Output of a DFT surrogate for possibly hypothetical materials.

tetragonal BaIr2P4 in I4/mmm, tetragonal, Ir/P site exchange, charge: 0 by ML-r2SCAN meta-GGA => energy cost of swapping two nearby atoms 2.6 eV
CaAl4 in I4/mmm, Al and Ca on each other's sites, charge: 0 by ML-r2SCAN meta-GGA => energy cost of swapping two nearby atoms 2.8 eV
trigonal Bi4GeSe7 in P-3m1, trigonal, Bi/Ge site exchange, charge: 0 by ML-r²SCAN+rVV10 => energy cost of swapping two nearby atoms 0.0 eV
AlMn in Fd-3m, Mn and Al on each other's sites, charge: 0 by ML-r2SCAN meta-GGA => energy cost of swapping two nearby atoms 0.9 eV
monoclinic SrFeIn4 in Cm, monoclinic, In/Fe site exchange, charge: 0 by ML-r2SCAN meta-GGA => energy cost of swapping two nearby atoms 0.5 eV
hexagonal Mg2Ga in P-62m, hexagonal, Ga/Mg site exchange, charge: 0 by ML-r2SCAN meta-GGA => energy cost of swapping two nearby atoms 0.9 eV
Ta4Si in P-1, Ta and Si on each other's sites, charge: 0 by ML-r2SCAN meta-GGA => energy cost of swapping two nearby atoms 1.7 eV
Nd3NbO7 in Pnma, Nb and Nd on each other's sites, charge: 0 by ML-r2SCAN meta-GGA => energy cost of swapping two nearby atoms 2.4 eV
TaRh in Pmma, Rh and Ta on each other's sites, charge: 0 by ML-r2SCAN meta-GGA => energy cost of swapping two nearby atoms 1.2 eV
Cs3MgGa2As6S13 in P-1, Cs and As on each other's sites, charge: 0 by ML-r2SCAN meta-GGA => energy cost of swapping two nearby atoms 1.7 eV
tetragonal MgAl2Mo5S20 in I-4, tetragonal, Mg/Al site exchange, charge: 0 by ML-r2SCAN meta-GGA => energy cost of swapping two nearby atoms 0.8 eV
triclinic ErY2CuO6 in P1, triclinic, Er/Cu site exchange, charge: 0 by ML-r2SCAN meta-GGA => energy cost of swapping two nearby atoms 1.2 eV
tetragonal CsCN2 in I-42d, tetragonal, N/C site exchange, charge: 0 by ML-r2SCAN meta-GGA => energy cost of swapping two nearby atoms 0.9 eV
Hf4C2BiSb in P-6m2, C and Hf on each other's sites, charge: 0 by ML-r2SCAN meta-GGA => energy cost of swapping two nearby atoms 8.8 eV
orthorhombic SrAlIn4 in Cmcm, orthorhombic, In/Al site exchange, charge: 0 by ML-r2SCAN meta-GGA => energy cost of swapping two nearby atoms 0.2 eV
tetragonal Mg2GeSiP4 in I-4, tetragonal, Ge/Si site exchange, charge: 0 by ML-r2SCAN meta-GGA => energy cost of swapping two nearby atoms 0.0 eV
cubic HfW3 in Fm-3m, cubic, Hf/W site exchange, charge: 0 by ML-r2SCAN meta-GGA => energy cost of swapping two nearby atoms -0.1 eV
Ba3SiO in Pm-3m, Ba and Si on each other's sites, charge: 0 by ML-r²SCAN+rVV10 => energy cost of swapping two nearby atoms 5.8 eV
cubic Mg31TlGe16 in I-43m, cubic, Ge/Mg site exchange, charge: 0 by ML-r2SCAN meta-GGA => energy cost of swapping two nearby atoms 1.7 eV
orthorhombic Ni2CoMg in Imm2, orthorhombic, Co/Mg site exchange, charge: 0 by ML-r2SCAN meta-GGA => energy cost of swapping two nearby atoms 0.0 eV
tetragonal YHf8Ga3 in P4/mmm, tetragonal, Y/Ga site exchange, charge: 0 by ML-r2SCAN meta-GGA => energy cost of swapping two nearby atoms 1.9 eV
In6BiSb7Pd3Au8 in C2/m, Pd and Bi on each other's sites, charge: 0 by ML-r2SCAN meta-GGA => energy cost of swapping two nearby atoms 1.3 eV
TiSC2 in P4/mmm, S and Ti on each other's sites, charge: 0 by ML-r2SCAN meta-GGA => energy cost of swapping two nearby atoms 4.3 eV
monoclinic NbCo3B4 in Pm, monoclinic, Co/Nb site exchange, charge: 0 by ML-r2SCAN meta-GGA => energy cost of swapping two nearby atoms 2.3 eV